Estimates, from a fitted model

For each compound: ML-estimated band gap [eV]; ML-estimated incompressibility [GPa]; ML-estimated formation energy [eV/atom]; ML-estimated shear modulus [GPa]; ML-estimated Young's modulus [GPa]
Mn12Zn3As4P6 is 0.96 81 -0.47 52 132
VAg$_{1.88}$K$_{0.12}$I$_{3}$O$_{11}$ is 2.42 37.2 -0.72 17 44.6
Co1 Rb2 S11 Te3 is 1.77 19.1 -0.39 11 27.9
O12 P2 Se3 is 4.87 35.6 -1.43 25 63
Ca2Sb2O6.93Te0.07 is 4.41 161 -2.41 90 220
Li3Gd0.08Sm0.92Sb2 is 0.52 44.2 -0.90 34 76
K9 S8 Sb2 Se6 Tl3 is 1.97 18.7 -0.89 9 22.6
SrNb2V2O10.45N0.55 is 2.10 80 -2.69 38 99
TlAlTe2 is 1.27 23.0 -0.52 15 36.2
Zn$_{0.91}$Ba$_{0.09}$Se is 2.56 59 -0.97 26 68
InSb$_{0.63}$P$_{0.37}$ is 0.37 56 -0.21 26 65
Cr$_{1.6}$Cu$_{0.97}$Se$_{2.03}$ is 0.87 66 -0.51 31 81
Ag1 Sc1 Te2 (space group P2$_{1}$/c, #14) is 0.75 47.7 -0.92 21 56
Ag1 Hg2 In1 Te4 (space group I-42m, #121) is 0.17 38.3 -0.23 15 38.4
Sn$_{0.98}$Ge$_{0.02}$S is 1.13 34.5 -0.52 21 48.4
B1 Eu1 O8 Sb2 is 3.00 127 -2.32 58 151